Neural-network predictions for materials that may not exist (not first-principles results)

ML-HSE06 predicts that Sr7Pb2B2N4 (P4/nmm) has an estimated band gap of 0.00 eV. ML-HSE06 gives IrMgPr₂O₆ (Fmm2) (remark: 4f levels left out) an estimated band gap of 1.21 eV. ML-HSE06 predicts that AgSnO₅Sb (C2/c) has an estimated band gap of 1.78 eV. ML-HSE06 gives Bi₂Zr₁₀Te₄Se₆S₃ (P3m1) an estimated band gap of 0.00 eV.